# Surrogate-model predictions for materials that may not exist (not first-principles results)

Within ML-r2SCAN with HSE06's shift, amorphous Ge26Sb26Te26Se22 (remark: a learned potential made the glass; this method failed a lab check) is found to have a predicted Tauc gap of 0.57 eV.
Bi2Te3 monolayer contacted by Pd(100) was studied in ML-r2SCAN+rVV10 with HSE06 band edges (remark: this method failed a lab check), where its electron barrier equals -0.38 eV.
The Fe_Cr–Cr_Fe double antisite in Cr2FeAl [Immm] (charge: 0) was studied in ML-r²SCAN, where its energy to exchange two nearby atoms equals 0.00 eV.
The neutral Co vacancy (VCo) in Co2Si2Ge [P-3m1] (Co-rich) was studied in ML-r²SCAN, where its formation energy equals 1.20 eV.
Within ML-r2SCAN+rVV10 with HSE06 band edges, the RuAl(110)–LiYF4(112) interface is found to have an electron barrier of 4.00 eV.
SmAlSr2 [Cmcm] was studied in ML-r2SCAN, quasi-harmonic to first order, where its mean linear thermal expansion at 300 K by r2SCAN equals 15.8 10⁻⁶/K.
La2RhSi [Amm2] was studied in ML-r2SCAN+rVV10, where its shear modulus equals 15.7 GPa.
amorphous (SiO2)0.737(TiO2)0.211(Al2O3)0.053 was studied in ML-r²SCAN (remark: a learned potential made the glass), where its static dielectric constant equals 5.44.
Within ML-r2SCAN+rVV10, amorphous Sb12As5Se34Te49 (remark: a learned potential made the glass) is found to have a formation energy of 0.04 eV/atom.
A F dopant on an O site (FO) in monoclinic CaGa2O4 (in the growth that favours it most) was studied in ML-r2SCAN with HSE06 band edges (remark: further charges may be stable), where its formation energy with Fermi level in mid gap equals 0.07 eV.
Within ML-r2SCAN with HSE06's shift, amorphous (ZrO2)0.74(SiO2)0.16(GeO2)0.1 (remark: a learned potential made the glass; this method failed a lab check) is found to have a predicted Tauc gap of 5.26 eV.
Within ML-r2SCAN+rVV10, amorphous C88H12 at 2.516 g/cm³ (remark: a learned potential made the glass) is found to have a formation energy of 0.51 eV/atom.
Li4Mg4AlTl3Ni4 [F-43m] was studied in ML-r²SCAN, where its phonon-limited resistivity at 300 K equals 11.1 μΩ cm.
Within ML-HSE06 + SOC, Si0.875Sn0.125/Si0.9375Ge0.0625 on Ge(110) (remark: this method failed a lab check) is found to have an electron barrier from the first layer into the second of -0.12 eV.
Within ML-r²SCAN, Ca8Au3As2 [Cmmm] is found to have a plasma frequency of 2.19 eV.
A Mg dopant on a Hf site (MgHf) in HfO2 [Pbca] (in the growth that favours it most) was studied in ML-r2SCAN with HSE06 band edges (remark: further charges may be stable), where its formation energy with Fermi level in mid gap equals 0.09 eV.